Estimated by a model fitted to DFT

compound  functional  remark  ideal work of separation [J/m^2]
Rh(111) on top of rock salt-structured TaN(110)  surrogate r²SCAN+rVV10  this method has passed no lab check, and failed one on pairs that react  4.53
GdVO₄(110) covered by AlGaN₂(010) [wurtzite (10-10)]  surrogate r²SCAN+rVV10  -  1.01
Ca₂SnO₄(010) covered by SrAg₅(0001)  surrogate r²SCAN+rVV10  this method failed a lab check: work of separation  1.8
F-43m InAs(110) on Fm-3m SnTe(110)  surrogate r²SCAN+rVV10  -  0.74
Zn(0001) on top of TaN-terminated Ta₂N(101̄1)  surrogate r²SCAN+rVV10  this method has passed no lab check, and failed one on pairs that react  2.01
SrCuAs(101̄0) covered by SrS(100)  surrogate r²SCAN+rVV10  -  0.86
HfS₂(0001) covered by YVO₄(100)  surrogate r²SCAN+rVV10  -  0.34
ZnCN₂(110) covered by tetragonal HfO₂(001)  surrogate r²SCAN+rVV10  -  0.72
Pa-3 SrN2O6(110) on F-43m BeTe(110)  surrogate r²SCAN+rVV10  -  0.41
Al(111) on top of baddeleyite-structured HfO₂(111)  surrogate r²SCAN+rVV10  this method failed a lab check: a work of adhesion's change between two substrates  1.15
CoAl₂O₄(110) covered by ScAlO₃(100)  surrogate r²SCAN+rVV10  -  1.9
ZrSe₃(001) covered by Si₃Ge(112) [diamond structure (110)]  surrogate r²SCAN+rVV10  -  0.66
TaNi₂(110) covered by α-W(111)  surrogate r²SCAN+rVV10  -  5.4
RuAl(110) on top of CoO-terminated PtCoO₂(011̄1)  surrogate r²SCAN+rVV10  this method has passed no lab check, and failed one on pairs that react  2.87
TaGe₂(101̄0) covered by TaS₂(0001)  surrogate r²SCAN+rVV10  -  1.67
PrB₆(111) covered by Ti₈C₅(0001)  surrogate r²SCAN+rVV10  -  4.05